Within ML-HSE06, N on O's site in LaBiCu2O2Se2 [P4mm] (remark: further charges may be stable) is found to have a (0/1-) level relative to the valence band maximum of 0.04 eV.
the hexagonal BeO(10-10)/cubic SrZrO3(100) interface was studied in ML-r2SCAN+rVV10 with HSE06 band edges, where its valence band discontinuity ΔEv (positive if higher in BeO) equals -0.99 eV.
Within ML-r2SCAN+rVV10, fcc Pd(111)/tetragonal Sn(100) (remark: this method failed a lab check) is found to have a separation work of 3.14 J/m2.
1L HfS2 contacted by HfN(100) was studied in ML-r2SCAN+rVV10 with HSE06 band edges (remark: this method failed a lab check), where its ΦBn equals 0.22 eV.
Within ML-r2SCAN+rVV10, TiAl(101) deposited on V-terminated VB2(0001) (remark: this method failed a lab check) is found to have an ideal work of separation (W_sep) of 4.66 J/m2.
1L MoSe2 contacted by Ti3C2Cl2 was studied in ML-r2SCAN+rVV10, where its Wad (unrelaxed) equals 0.28 J/m2.
Si2Ta3Zr [Fmm2, no. 42] was studied in ML-r²SCAN, where its modulus of elasticity in shear equals 128 GPa.
Within ML-r2SCAN+rVV10, 1L h-BN contacted by Td-WTe2 is found to have a Wad (unrelaxed) of 0.25 J/m2.
Within ML-r²SCAN, a (001) slab of Ag2Ge3PrY2 [I4/mmm, no. 139] is found to have an E_surf of 1.17 J/m2.
Within ML-r2SCAN+rVV10 with HSE06 band edges, P42/mnm TiO2(110) on P21/m Bi2In4S9(001) is found to have a valence band discontinuity ΔEv (positive if higher in TiO2) of -1.76 eV.
Within ML-r2SCAN+rVV10, 1L α-In2Se3 (octahedral In down) contacted by CoSi2(111) is found to have a Wad (unrelaxed) of 1.21 J/m2.
BaCu2Ge2O7 [Pnma, no. 62] was studied in ML-HSE06, where its estimated band-gap energy equals 4.05 eV.
Within ML-r²SCAN, Mo7O42Se3U14V [R3m, no. 160] is found to have an enthalpy of formation of -3.00 eV atom⁻¹.
Within ML-r2SCAN, with HSE06's ε∞, LiCo(PO4)(OH) [P-1] is found to have a total (electronic + ionic) dielectric constant of 7.8.
The (031) surface of Zr9CoHf9Pb8Bi [Imm2] was studied in ML-PBEsol, where its E_surf equals 1.60 J/m2.
Within ML-r2SCAN+rVV10, C3Si3Ta2 [P-3m1, no. 164] is found to have a bulk modulus K of 217 GPa.
Within ML-r²SCAN, Cu16Hf3O16Sn [P21/c, no. 14] is found to have a bulk modulus K of 114 GPa.
AlNO4 [Cmme, no. 67] was studied in ML-r2SCAN+rVV10, where its direction-averaged phonon thermal conductivity of the isotopically pure crystal at 300 K from the Boltzmann transport equation with r2SCAN equals 3.8 W/m·K.
O8ScTlW2 [P2/c, no. 13] was studied in ML-HSE06, where its electronic dielectric constant equals 4.28.
Mo2OBr2 [C2/m] was studied in ML-r2SCAN+U and HSE06, where its total (electronic + ionic) dielectric constant equals 7.6.
amorphous Si85Ta15 oxide was studied in ML-r2SCAN+rVV10 (remark: a learned potential made the glass), where its tensile modulus equals 66 GPa.
Within ML-RPBE, a (10-11) slab of In4O14Pt3Ru [R3m, no. 160] is found to have an O adsorption energy (RPBE) of 1.74 eV.
CaF8In2 [C2/m, no. 12] was studied in ML-r²SCAN, where its enthalpy of formation equals -3.16 eV atom⁻¹.
Within ML-r2SCAN+rVV10, rhombohedral Bi2Se3(0001)/hexagonal YCuO2(11-20) (remark: this method failed a lab check) is found to have a separation work of 0.48 J/m2.
A (100) slab of In4P6Te18 [P21/c, no. 14] (from the bulk band edges) was studied in ML-HSE06, where its E_vac − E_VBM equals 5.53 eV.
Within ML-HSEsol, ordered Sr0.75Ba0.25S [I-42m, no. 121] is found to have an estimated band-gap energy of 3.61 eV.
the orthorhombic InVO4(010)/orthorhombic SrGd2O4(001) interface was studied in ML-r2SCAN+rVV10 with HSE06 band edges (remark: 4f levels left out), where its valence band discontinuity ΔEv (positive if higher in InVO4) equals -1.59 eV.
CrF6Rb2 [I4/mmm, no. 139] was studied in ML-r²SCAN, where its estimated band-gap energy equals 0.74 eV.
The (10-2) surface of Ba2P2Se6 [P21/c] (from the bulk band edges) was studied in ML-HSE06, where its E_vac − E_VBM equals 5.77 eV.
Within ML-r2SCAN+rVV10 with HSE06 band edges, Cu(001) on SrO(110) (rock salt structure) is found to have a ΦBn of 1.71 eV.
Within ML-r2SCAN+rVV10 with HSE06 band edges, rhombohedral LiPb(01-12) deposited on cubic NaCl(100) (remark: this method failed a lab check) is found to have a ΦBn of 1.73 eV.
Within ML-r2SCAN+rVV10, Rh(111) deposited on Mo2N(101) (remark: this method failed a lab check) is found to have an ideal work of separation (W_sep) of 4.04 J/m2.